Values estimated by a neural network for real and hypothetical materials (not first-principles results):

* Ge–As–Sb–Te–Se glass (14 at.% Ge, 35 at.% As, 14 at.% Sb, 4 at.% Te and 33 at.% Se): ML-HSE (remark: a learned potential made the glass) predicted band gap excluding tail states 1.71 eV
* TeLaOx glass (Te:La = 73:27): ML-r²SCAN (remark: a learned potential made the glass) predicted electronic band gap taking tail states into account 2.67 eV
* Ga–Si–As–Sb glass (46 at.% Ga, 11 at.% Si, 21 at.% As and 22 at.% Sb): ML-HSE (remark: a learned potential made the glass) predicted band gap excluding tail states 1.70 eV
* amorphous Si86Al14 oxynitride with 19% N: ML-HSE (remark: a learned potential made the glass) predicted electronic band gap taking tail states into account 5.09 eV
* Si–Se–S glass (17 at.% Si, 57 at.% Se and 26 at.% S): ML-r2SCAN+D3 (remark: a learned potential made the glass) predicted band gap excluding tail states 2.10 eV
* Mg-Si-Ti-O-N glass (cation ratio Mg:Si:Ti = 50:43:7, N/(N+O) = 0.1): ML-HSE (remark: a learned potential made the glass) predicted electronic band gap taking tail states into account 4.14 eV
* Ge–Si–S glass (7 at.% Ge, 22 at.% Si and 71 at.% S): ML-r2SCAN+D3 (remark: a learned potential made the glass) predicted band gap excluding tail states 2.75 eV
* SiTaLaOx glass (Si:Ta:La = 53:36:11): ML-r²SCAN (remark: a learned potential made the glass) predicted electronic band gap taking tail states into account 3.99 eV
* MgSiScOx glass (Mg:Si:Sc = 43:30:27): ML-HSE (remark: a learned potential made the glass) predicted electronic band gap taking tail states into account 5.39 eV
* SiYTiOx glass (Si:Y:Ti = 55:39:6): ML-r²SCAN (remark: a learned potential made the glass) predicted electronic band gap taking tail states into account 3.59 eV
* Si-Y-Ti-O-N glass (cation ratio Si:Y:Ti = 81:15:4, N/(N+O) = 0.38): ML-r²SCAN (remark: a learned potential made the glass) predicted electronic band gap taking tail states into account 2.54 eV
* SiAlLaOx glass (Si:Al:La = 46:37:17): ML-HSE (remark: a learned potential made the glass) predicted electronic band gap taking tail states into account 5.62 eV
* amorphous Ge25Sb31Si7Te30Se7: ML-r2SCAN+D3 (remark: a learned potential made the glass) predicted band gap excluding tail states 1.02 eV
* YAlSiLaOx glass (Y:Al:Si:La = 44:32:18:6): ML-r²SCAN (remark: a learned potential made the glass) predicted electronic band gap taking tail states into account 4.37 eV
* gallium aluminum magnesium oxide glass (Al/(Ga+Al+Mg) = 0.11, Mg/(Ga+Al+Mg) = 0.1): ML-HSE (remark: a learned potential made the glass) predicted electronic band gap taking tail states into account 4.21 eV
* SiMgScOx glass (Si:Mg:Sc = 40:34:26): ML-r²SCAN (remark: a learned potential made the glass) predicted electronic band gap taking tail states into account 4.29 eV
* Ge–As–Se–S glass (6 at.% Ge, 48 at.% As, 33 at.% Se and 13 at.% S): ML-HSE (remark: a learned potential made the glass) predicted band gap excluding tail states 2.14 eV
* Si-Mg-O-N glass (cation ratio Si:Mg = 91:9, N/(N+O) = 0.06): ML-r²SCAN (remark: a learned potential made the glass) predicted electronic band gap taking tail states into account 4.27 eV
* SiAlZrOx glass (Si:Al:Zr = 42:38:20): ML-HSE (remark: a learned potential made the glass) predicted electronic band gap taking tail states into account 5.37 eV
* SiLaTaOx glass (Si:La:Ta = 72:18:10): ML-HSE (remark: a learned potential made the glass) predicted electronic band gap taking tail states into account 5.56 eV
* silicon scandium titanium oxide glass (Sc/(Si+Sc+Ti) = 0.07, Ti/(Si+Sc+Ti) = 0.06): ML-r²SCAN (remark: a learned potential made the glass) predicted electronic band gap taking tail states into account 3.91 eV
* amorphous S17Ga83: ML-HSE (remark: a learned potential made the glass) predicted band gap excluding tail states 2.06 eV
* gallium scandium oxide glass (Ga0.85Sc0.15O1.5): ML-HSE (remark: a learned potential made the glass) predicted electronic band gap taking tail states into account 4.29 eV
* Si–Te–Se glass (14 at.% Si, 72 at.% Te and 14 at.% Se): ML-HSE (remark: a learned potential made the glass) predicted band gap excluding tail states 1.45 eV
* AlTiSiOx glass (Al:Ti:Si = 68:26:6): ML-HSE (remark: a learned potential made the glass) predicted electronic band gap taking tail states into account 4.42 eV
* SiScTaOx glass (Si:Sc:Ta = 69:27:4): ML-HSE (remark: a learned potential made the glass) predicted electronic band gap taking tail states into account 5.57 eV
* Si-Al-Ti-O-N glass (cation ratio Si:Al:Ti = 63:32:5, N/(N+O) = 0.36): ML-HSE (remark: a learned potential made the glass) predicted electronic band gap taking tail states into account 3.43 eV
* amorphous Al38Y32As30 oxide: ML-r²SCAN (remark: a learned potential made the glass) predicted electronic band gap taking tail states into account 3.94 eV
* AlYSiOx glass (Al:Y:Si = 52:34:14): ML-HSE (remark: a learned potential made the glass) predicted electronic band gap taking tail states into account 5.39 eV
* As–Sb–Te–S glass (18 at.% As, 19 at.% Sb, 49 at.% Te and 14 at.% S): ML-HSE (remark: a learned potential made the glass) predicted band gap excluding tail states 1.39 eV
* amorphous Se96La4 oxide: ML-r²SCAN (remark: a learned potential made the glass) predicted electronic band gap taking tail states into account 3.00 eV
* Ga–Ge–As–Te–Se glass (11 at.% Ga, 15 at.% Ge, 32 at.% As, 8 at.% Te and 34 at.% Se): ML-HSE (remark: a learned potential made the glass) predicted band gap excluding tail states 1.83 eV